Estimates for ideal, clean interfaces

ML-predicted r2SCAN+rVV10 predicts that V5Si3(101) (I4/mcm) with a Cr3C(010) (Pnma) overlayer has a work per unit area to separate the interface into two free surfaces of 5.7 J/m2.
ML-predicted r2SCAN+rVV10 gives V3Ge(100) (Pm-3n) with a Ta2C(10-10) (P-3m1) overlayer a work per unit area to separate the interface into two free surfaces of 5.6 J/m2.
ML-predicted r2SCAN+rVV10 gives Sr4P2O(110) (I4/mmm) with a Nb3B4(001) (Immm) overlayer (remark: this method failed a lab check: work of separation) a work per unit area to separate the interface into two free surfaces of 1.1 J/m2.
ML-predicted r2SCAN+rVV10 gives CsBr(110) (Pm-3m) with a SnSe(100) (Pnma) overlayer a work per unit area to separate the interface into two free surfaces of 0.3 J/m2.
ML-predicted r2SCAN+rVV10 gives Li(110) (Im-3m) with a Ni3P(110) (I-4) overlayer a work per unit area to separate the interface into two free surfaces of 2.3 J/m2.
ML-predicted r2SCAN+rVV10 gives ScPO4(110) (I41/amd) with a CsO(011) (Immm) overlayer a work per unit area to separate the interface into two free surfaces of 0.4 J/m2.
ML-predicted r2SCAN+rVV10 gives I41/amd TiO2(112) on R-3m LiCoO2(10-14) a work per unit area to separate the interface into two free surfaces of 0.9 J/m2.
ML-predicted r2SCAN+rVV10 predicts that TiAl(101) on HfGeO4(112) (scheelite structure) (remark: this method failed a lab check: a work of adhesion's change between two substrates) has a reversible work per unit area to separate the interface into two free surfaces of 2.6 J/m2.
ML-predicted r2SCAN+rVV10 gives Si-terminated La2SiO5(010) covered by Al3Sc(111) (remark: this method failed a lab check: a work of adhesion's change between two substrates) a reversible work per unit area to separate the interface into two free surfaces of 1 J/m2.
ML-predicted r2SCAN+rVV10 predicts that MgB9N(0001) (R-3m) with a ZrMo2(111) (Fd-3m) overlayer (remark: this method failed a lab check: work of separation) has a work per unit area to separate the interface into two free surfaces of 5.7 J/m2.
ML-predicted r2SCAN+rVV10 predicts that ZrS3(001) (P21/m) with a Ti3AlN(110) (Pm-3m) overlayer (remark: this method failed a lab check: work of separation) has a work per unit area to separate the interface into two free surfaces of 4 J/m2.
ML-predicted r2SCAN+rVV10 gives Mo2B(001) (I4/mcm) with a MnAs(10-10) (P63/mmc) overlayer a work per unit area to separate the interface into two free surfaces of 3.2 J/m2.
ML-predicted r2SCAN+rVV10 gives Mg(0001) (P63/mmc) with a FeNi3(100) (Pm-3m) overlayer a work per unit area to separate the interface into two free surfaces of 3 J/m2.
ML-predicted r2SCAN+rVV10 predicts that I4/mmm Bi2O2Te(103) on R-3m RbDyO2(10-14) has a work per unit area to separate the interface into two free surfaces of 0.8 J/m2.
ML-predicted r2SCAN+rVV10 gives GaN(0001)A (P63mc) with a HfS2(0001) (P-3m1) overlayer a work per unit area to separate the interface into two free surfaces of 1.3 J/m2.
ML-predicted r2SCAN+rVV10 gives Au(111) (Fm-3m) with a Tc(10-11) (P63/mmc) overlayer a work per unit area to separate the interface into two free surfaces of 3.5 J/m2.
ML-predicted r2SCAN+rVV10 gives Sr2Ru3O10(100) (C2/m) with a LuPd(100) (Pm-3m) overlayer a work per unit area to separate the interface into two free surfaces of 4.8 J/m2.
ML-predicted r2SCAN+rVV10 predicts that RbNdO2(10-14) (R-3m) with a GaN(10-10) (P63mc) overlayer has a work per unit area to separate the interface into two free surfaces of 1 J/m2.
ML-predicted r2SCAN+rVV10 predicts that I4/mmm Mn2Au(001) on F-43m ZnTe(100) (remark: this method failed a lab check: work of separation) has a work per unit area to separate the interface into two free surfaces of 1.4 J/m2.
ML-predicted r2SCAN+rVV10 gives KF(100) (Fm-3m) with a Co2Si(001) (Pnma) overlayer (remark: this method failed a lab check: work of separation) a work per unit area to separate the interface into two free surfaces of 0.5 J/m2.
ML-predicted r2SCAN+rVV10 predicts that CuRhO2(01-12) (R-3m) with a PrCd(100) (Pm-3m) overlayer (remark: this method failed a lab check: work of separation) has a work per unit area to separate the interface into two free surfaces of 3.8 J/m2.
ML-predicted r2SCAN+rVV10 gives CuMnAs(001) (P4/nmm) with a Ta2C(0001) (P-3m1) overlayer a work per unit area to separate the interface into two free surfaces of 4.5 J/m2.
ML-predicted r2SCAN+rVV10 gives CdS(110) (F-43m) with a NdSe(100) (Fm-3m) overlayer (remark: this method failed a lab check: work of separation) a work per unit area to separate the interface into two free surfaces of 0.9 J/m2.
ML-predicted r2SCAN+rVV10 predicts that ZrO2(100) (P42/nmc) with a Nb5N6(0001) (P63/mcm) overlayer (remark: this method failed a lab check: work of separation) has a work per unit area to separate the interface into two free surfaces of 2.1 J/m2.